formula; space group; functional; remark; result
double-layer YGaBr; -; ML-r2SCAN+rVV10; this method failed a lab check; work of separation 0.238 J m-2
CaBi4Te7; P-3m1; ML-r2SCAN meta-GGA; -; m_h* 0.45 mₑ
AuIn2(111)–GaS monolayer interface; -; ML-r2SCAN+rVV10; -; unrelaxed interfacial cleavage energy 0.28 J m-2
amorphous SiO2–HfO2 dielectric stack incorporating an interlayer of gadolinium oxide; -; ML-r2SCAN meta-GGA; "a learned potential made the glass; this method failed a lab check; the HfO2 is largely crystalline"; change in threshold voltage -0.446 V